Calculated results with some random noise added

## hafnium oxide (Pca2_1), F substituting for O complexed with interstitial O
approximate HSE06 results
remark: the host may rearrange around F_O–O_i(+2); the host may rearrange around F_O–O_i(+1)
(2+/+) double donor level above the valence band: 0.86 eV

## 4H-silicon carbide (P6_3mc), Sc substituting for Si complexed with Si on the C site
approximate HSE06 results
remark: Sc_Si–Si_C(+4) may not be converged
(4+/3+) transition level below the conduction band: 3.2 eV

## monoclinic ZrO2 (P21/c), Cl on O's site next to a vacancy of O
approximate HSE06 results
pairing energy (Cl_O^0 + V_O^0 → (Cl_O–V_O)^0, energy released on pairing): 0.15 eV

## bixbyite yttrium oxide, diffusion of Y-site Zn via Y vacancies, q=-4
approximate HSE06 results
remark: The guest and the vacancy have formal charges of one sign, so they may repel, and be kept together only by the definition
3D migration energy barrier E_m: 2.29 eV

## gallium nitride, As substituting for N complexed with the N vacancy
approximate HSE06 results
pairing energy (As_N^0 + V_N^- → (As_N–V_N)^-, energy released on pairing): 1.35 eV

## α-alumina (R-3c), C substituting for Al complexed with Ga substituting for Al
approximate HSE06 results
remark: C_Al–Ga_Al(-1) has rearranged away from the named sites; C_Al–Ga_Al(-4) has rearranged away from the named sites; the host may rearrange around C_Al–Ga_Al(-4); C_Al–Ga_Al(-4) may not be converged
(-/4-) transition level above the valence band: 5.9 eV

## zinc selenide, Cu_i diffusion, q=+1
approximate HSE06 results
3D migration energy barrier E_m: 0.27 eV

## cubic scandium oxide (Ia-3), Mg substituting for Sc complexed with the O vacancy
approximate HSE06 results
pairing energy (Mg_Sc^- + V_O^0 → (Mg_Sc–V_O)^-, energy released on pairing): 0.3 eV

## ordered Hf0.5Zr0.5O2 (Pc), C substituting for O complexed with the O vacancy, ordered mixed crystal
approximate HSE06 results
(0/2-) transition level above the valence band: 4.95 eV

## 2H-tungsten diselenide, Re substituting for W complexed with the Se vacancy
approximate HSE06 results
(+/0) donor level above the valence band: 0.22 eV

## gallium phosphide, interstitial vanadium diffusion, q=0, unpaired electrons: 5
approximate r2SCAN results
3D migration energy barrier E_m: 0.84 eV

## magnesium oxide, F substituting for O complexed with the Mg vacancy
approximate HSE06 results
pairing energy (Fermi energy at the valence band edge, energy released on pairing): 0.29 eV

## gallium arsenide, Ga on the As site complexed with Se substituting for As
approximate HSE06 results
(0/-) acceptor level above the valence band: 0.22 eV

## 2H-molybdenum disulfide (P6_3/mmc), Ta substituting for Mo complexed with the S vacancy
approximate HSE06 results
remark: at or just beyond a band edge in HSE06
(0/-) acceptor level above the valence band: 0.05 eV

## silicon, Ta_i diffusion, q=0, unpaired electrons: 1
approximate HSE06 results
remark: If the spin changes on the way, to 3 unpaired electrons, the barrier in r2SCAN could be as low as 2.43 eV; If the spin changes on the way, to 3 unpaired electrons, the barrier in HSE06 could be as low as 2.36 eV
3D migration energy barrier E_m: 3.08 eV

## monoclinic gallium oxide, Fe substituting for Ga complexed with Si substituting for Ga
approximate HSE06 results
pairing energy (Fe_Ga^+ + Si_Ga^+ → (Fe_Ga–Si_Ga)^2+, energy released on pairing): -0.15 eV

## aluminum nitride, Hf substituting for Al complexed with interstitial N
approximate HSE06 results
pairing energy (neutral defects, energy released on pairing): 3.84 eV

## α-quartz silica, Ge substituting for Si complexed with N substituting for O
approximate HSE06 results
(2+/+) double donor level above the valence band: -0.08 eV

## zinc-blende InP (F-43m), Se on P's site next to a vacancy of In
approximate HSE06 results
remark: Se_P–v_In(+1) can rearrange into a lower defect; Se_P–v_In can rearrange into a lower defect; v_In(0) can rearrange into a lower defect; the host may rearrange around v_In(0); v_In can rearrange into a lower defect
pairing energy (Se_P^+ + V_In^0 → (Se_P–V_In)^+, energy released on pairing): 0.33 eV

## β-silicon nitride, Na_i diffusion, q=+1
approximate r2SCAN results
migration barrier height along [0 0 1]: 0.15 eV

## wurtzite ZnO (P63mc), Cl on O's site next to Cl on O's site
approximate HSE06 results
pairing energy (Cl_O^+ + Cl_O^+ → (Cl_O–Cl_O)^2+, energy released on pairing): -0.48 eV

## rutile SnO2 (P42/mnm), Ca on Sn's site
approximate HSE06 results
(+/0) donor level above the valence band: 0.08 eV